Surrogate-model predictions

Calculations on Se on O's site next to Ti on Hf's site in baddeleyite-type HfO2 with estimated HSE06 (remark: shallow levels aren't counted) yield a transition level above valence band (+6/+4) of 0.7 eV.